These calculated values have been blurred a little, so none is exact

Task: estimate the approximate hybrid DFT (HSE06) result for a nearest-neighbor La<sub>Hf</sub>–C<sub>O</sub> pair in monoclinic hafnium oxide (remark: the host may rearrange around C_O–La_Hf(+5); C_O–La_Hf(+5) may not be converged).
Answer: transition level ε(5+/3+) measured down from the CBM 3.01 eV

Task: estimate the approximate hybrid DFT (HSE06) result for Ag on Si's site next to interstitial H in diamond cubic Si [Fd-3m].
Answer: transition level ε(+/0) measured down from the CBM 0.41 eV

Q: What does approximate hybrid DFT (HSE06) give for a nearest-neighbor V<sub>O</sub>–Si<sub>Al</sub> pair in theta-alumina (remark: Si_Al–v_O(+3) has rearranged away from the named sites)?
A: The transition level ε(3+/+) measured down from the CBM is 3.11 eV.

Task: estimate the approximate hybrid DFT (HSE06) result for a nearest-neighbor Y<sub>Hf</sub>–W<sub>Hf</sub> pair in monoclinic HZO (HfZrO<sub>4</sub>) [Pc] (an ordered alloy).
Answer: transition level ε(+/0) measured down from the CBM 2.57 eV

Q: What does approximate hybrid DFT (HSE06) give for Ca on Zr's site next to Hf on Zr's site in monoclinic ZrO2 [P21/c] (remark: the host may rearrange around Ca_Zr–Hf_Zr(0))?
A: The transition level ε(0/2−) measured down from the CBM is 3.66 eV.